Estimated by a model fitted to DFT

Q: What does ML-predicted r²SCAN+rVV10 give for NdPt<sub>2</sub> (100)/hexagonal MoS<sub>2</sub> (0001) (remark: this method failed a lab check: work of separation)?
A: The work of separation is 1.2 J/m².

Task: estimate the ML-predicted r²SCAN+rVV10 result for NbSe<sub>3</sub> (001)/tetragonal BaTiO<sub>3</sub> (110) (remark: this method failed a lab check: work of separation).
Answer: work of separation 0.64 J/m²

Task: estimate the ML-predicted r²SCAN+rVV10 result for P6/mmm NbB2(11-20) on P6/mmm AlB2(10-11).
Answer: work of separation 2.78 J/m²

Task: estimate the ML-predicted r²SCAN+rVV10 result for TiAl<sub>3</sub> (001)/Rb<sub>2</sub>Se<sub>3</sub> (010) (remark: this method failed a lab check: work of separation).
Answer: work of separation 1.45 J/m²

Q: What does ML-predicted r²SCAN+rVV10 give for AlGaAs<sub>2</sub> (112) [zincblende (110)]/Ca<sub>3</sub>PN (110)?
A: The work of separation is 1.02 J/m².

Q: What does ML-predicted r²SCAN+rVV10 give for AlB<sub>2</sub> (0001)/Hf<sub>2</sub>Ge (211)?
A: The work of separation is 3.94 J/m².

Task: estimate the ML-predicted r²SCAN+rVV10 result for HoRh (110)/KInTe<sub>2</sub> (211) (remark: this method failed a lab check: work of separation).
Answer: work of separation 1.42 J/m²

Q: What does ML-predicted r²SCAN+rVV10 give for P4/mbm Mo3B2(110) on Im-3m Nb(110)?
A: The work of separation is 5.41 J/m².

Q: What does ML-predicted r²SCAN+rVV10 give for the TaN-terminated TaN (10−11) (tungsten carbide structure)/Zr (0001) interface (remark: this method has passed no lab check, and failed one on pairs that react)?
A: The work of separation is 4.55 J/m².

Task: estimate the ML-predicted r²SCAN+rVV10 result for YbHg (111)/WSi<sub>2</sub> (110).
Answer: work of separation 2.35 J/m²

Task: estimate the ML-predicted r²SCAN+rVV10 result for Hf<sub>3</sub>Te<sub>2</sub> (001)/Al (111).
Answer: work of separation 0.42 J/m²

Q: What does ML-predicted r²SCAN+rVV10 give for the WSi-terminated W<sub>5</sub>Si<sub>3</sub> (110) (W5Si3 structure)/K (110) interface (remark: this method has passed no lab check, and failed one on pairs that react)?
A: The work of separation is 1.08 J/m².